Estimated by a model fitted to DFT

formula  theory  remark  W$_{sep}$ [J/m2]
Pnma CoB(001) on I4$_{1}$/a CaWO$_{4}$(101)  ML-r2SCAN+rVV10  this method failed a lab check: work of separation  1.01
Pnma HfSi(001) on Pm$\bar{3}$m HoTl(110)  ML-r2SCAN+rVV10  -  2.25
R$\bar{3}$m HgIn(01$\bar{1}$2) on P4$_{2}$/mnm SnO$_{2}$(110)  ML-r2SCAN+rVV10  this method failed a lab check: work of separation  1.06
Pm$\bar{3}$m YAg(110) on P6$_{3}$/mmc Nd(0001)  ML-r2SCAN+rVV10  -  1.83
Pbcn FeAl$_{3}$Si$_{2}$(001) on P6$_{3}$/mmc NbSe$_{2}$(0001)  ML-r2SCAN+rVV10  -  1.48
I4/mmm WSi2(110) on Fm-3m RbF(100)  ML-r2SCAN+rVV10  this method failed a lab check: work of separation  0.75
P6/mmm HfB$_{2}$(11$\bar{2}$0) on P6$_{3}$/mmc Tm(10$\bar{1}$0)  ML-r2SCAN+rVV10  -  4.5
Im$\bar{3}$m Fe(110) on R$\bar{3}$c InBO$_{3}$(10$\bar{1}$4)  ML-r2SCAN+rVV10  this method failed a lab check: work of separation  1.61
Pt-terminated PtCoO$_{2}$(0001)/Au(001) interface  ML-r2SCAN+rVV10  this method has passed no lab check, and failed one on pairs that react  3.96
P6/mmm LaCu$_{2}$(0001) on C2/c Cu$_{6}$Sn$_{5}$(001)  ML-r2SCAN+rVV10  -  2.51
Pmc2$_{1}$ ScAlN$_{2}$(010) [wurtzite (10-10)] on Immm K$_{2}$PtS$_{2}$(001)  ML-r2SCAN+rVV10  -  0.59
Pm-3n V3Si(111) on R3m MoS2(0001)  ML-r2SCAN+rVV10  this method failed a lab check: work of separation  1.81
Pm$\bar{3}$m BaSnO$_{3}$(100) on Fd$\bar{3}$m MgRh$_{2}$O$_{4}$(100)  ML-r2SCAN+rVV10  -  2.46
P-4m2 InGaAs2(112) [zincblende (110)] on Cmcm Sr3Sn2O7(100)  ML-r2SCAN+rVV10  -  0.51
Fm$\bar{3}$m ScB$_{12}$(111) on R$\bar{3}$ CaPtF$_{6}$(11$\bar{2}$0)  ML-r2SCAN+rVV10  this method failed a lab check: work of separation  2.5
Pm-3m NbRh3(100) on I41/a BaMoO4(001)  ML-r2SCAN+rVV10  this method failed a lab check: work of separation  1.8
Pm$\bar{3}$m Ti$_{3}$AlC(111) on P$\bar{6}$m2 WC(11$\bar{2}$0)  ML-r2SCAN+rVV10  -  6.11
CaMoO$_{4}$(001)/Al(111) interface  ML-r2SCAN+rVV10  this method failed a lab check: a work of adhesion's change between two substrates  0.8
I4/mmm VNi$_{3}$(101) on Fm$\bar{3}$m Mg$_{2}$Ge(110)  ML-r2SCAN+rVV10  this method failed a lab check: work of separation  3.17
Pnma Cr$_{3}$C$_{2}$(001) on I4$_{1}$/amd TiO$_{2}$(112)  ML-r2SCAN+rVV10  this method failed a lab check: work of separation  2.29
Pa-3 PdAs2(100) on P6/mmm AlB2(10-12)  ML-r2SCAN+rVV10  -  2.08
P$\bar{3}$m1 Co$_{2}$AlSi$_{2}$(0001) on C2/c PrNbO$_{4}$(22$\bar{1}$)  ML-r2SCAN+rVV10  this method failed a lab check: work of separation  1.42
R$\bar{3}$m PtTe(0001) on P4/nmm CaHI(001)  ML-r2SCAN+rVV10  this method failed a lab check: work of separation  0.24
Fm$\bar{3}$m Al(110) on Aea2 Si$_{2}$CN$_{4}$(100)  ML-r2SCAN+rVV10  this method failed a lab check: work of separation  1.37